Output of a DFT surrogate (not first-principles results)

ML-r2SCAN+D4 run on Ge3Sb8As in P63mc finished: E_form = 0.09 eV atom⁻¹
ML-HSE06 with spin–orbit coupling run on junction between MgSe and ZnTe, strained to InP (001) (remark: this method failed a lab check) finished: valence-band offset (MgSe minus ZnTe) = -1.95 eV
ML-r2SCAN run on ScSi3SnS9 in R-3m, (02-21) surface finished: E_surf = 0.21 J/m²
ML-r2SCAN+rVV10 run on Rb6HBr2F3 in I4_1/acd finished: average electron effective mass = 0.73 m0
ML-r2SCAN+rVV10 run on BiGaS2 in P21/m, (11-2) surface finished: E_surf = 0.40 J/m²
ML-r2SCAN run on Ta2W2Ru in I4/mmm finished: E_form = -0.22 eV atom⁻¹
ML-r2SCAN+rVV10 with HSE06 band edges run on cubic SnTe (110) covered by cubic Ar (111) finished: valence-band offset (Ar minus SnTe) = -6.61 eV
ML-r2SCAN run on amorphous SiO2/HfO2 gate stack with 50% Li–50% Y oxide dipole layer (remark: a learned potential made the glass; this method failed a lab check; the HfO2 is largely crystalline) finished: threshold voltage shift = -0.668 V
ML-r2SCAN+rVV10 run on bilayer of V2AgS4 (remark: this method failed a lab check) finished: separation energy per unit area = 0.438 J/m²
ML-r2SCAN run on Co78Ta22 metallic glass (remark: a learned potential made the glass; the modulus is about 15% above a fully relaxed glass's) finished: Young's modulus E = 171 GPa
ML-HSE06 run on Li6MnTe4 in P4_2/nmc finished: optical permittivity ε_opt = 4.96
ML-r2SCAN run on Sr3PbAu2O5 in I41/amd finished: static k value = 17.7
ML-r2SCAN+U run on Rb3Mn3NiF19 in R-3c finished: hole effective mass mp* = 18.0 m0
ML-r2SCAN, quasi-harmonic to first order run on AsPIr2S2 in P-1 finished: average linear CTE at room temperature (r2SCAN) = 5.5 ppm/°C
ML-r2SCAN run on NaSrScF6 (2-1-14) surface in P-31c finished: E_vac − E_VBM = 8.69 eV
ML-r2SCAN+U run on K4GdNp3O12 in C2/c (remark: without LO-TO splitting) finished: highest optical phonon frequency at Γ = 759 cm-1
an ML model of the study of a defect (r2SCAN, against HSE06's band edges) run on GeZr3O8 in P3_221, O_{i} defect (remark: further charges may be stable) finished: ΔHf of the defect at EF = E_VBM + Eg/2 in its most favorable growth limit = 2.16 eV
ML-r2SCAN0 run on Cs3F5 in Pnma (remark: without LO-TO splitting) finished: highest optical phonon frequency at Γ = 415 cm-1
ML-r2SCAN run on Cs3W2N5 in I4_1, neutral V_{N} defect, under nitrogen-rich conditions finished: formation energy E_f = 2.51 eV
ML-r2SCAN run on C16H20O2 in P-1, calculated at 300 K finished: isotopically pure lattice thermal conductivity = 1.83 W/m-K
ML-r2SCAN+U and HSE06 run on MnTi2O5 in Cmcm finished: static k value = 23.1
ML-r2SCAN run on MnB4 (11-1) surface in P2_1/c finished: E_surf = 2.43 J/m²
ML-HSE06 run on BaLaGaTe4 in P2_12_12_1 finished: predicted electronic band gap = 1.37 eV
ML-r2SCAN+rVV10 with HSE06 band edges run on Fm-3m Cu(100) on P-4m2 AlInP2(100) [zincblende (110)] (remark: this method failed a lab check) finished: n-type barrier height = 1.00 eV
ML-HSE06 with spin–orbit coupling run on junction between Al0.1875Ga0.8125P0.5Sb0.5 and Si0.1875Ge0.6875Sn0.125, strained to Ge0.90625Sn0.09375 (001) (remark: this method failed a lab check) finished: conduction-band offset (Si0.1875Ge0.6875Sn0.125 minus Al0.1875Ga0.8125P0.5Sb0.5) = -0.31 eV
ML-r2SCAN run on Ta/3C-SiC (110) metal-semiconductor junction finished: energy per unit interface area = 1.51 J/m²
ML-r2SCAN run on K3YSc2S6 in C2/m finished: hole effective mass mp* = 0.81 m0
ML-r2SCAN with HSE06's shift run on a-B0.89Si0.11O1.441N0.076 (remark: a learned potential made the glass; this method failed a lab check) finished: predicted band gap energy by the Tauc method = 6.89 eV
ML-r2SCAN+rVV10 run on ML ZrSe2 on a Zn (0001) electrode finished: unrelaxed W_sep = 0.56 J/m²
ML-r2SCAN+rVV10 run on a-Ta0.71Si0.29O2.149N0.137 (remark: a learned potential made the glass) finished: Young's modulus E = 88 GPa
ML-r2SCAN+rVV10 run on bilayer of Ta3IrSe8 (remark: this method failed a lab check) finished: separation energy per unit area = 0.342 J/m²
an ML model of a dielectric-dependent hybrid with spin–orbit coupling run on junction between Ca0.5Ba0.5ZrO3 and PbTiO3, strained to Ba0.5Ca0.5ZrO3 (001) (remark: this method failed a lab check) finished: conduction-band offset (PbTiO3 minus Ba0.5Ca0.5ZrO3) = -1.76 eV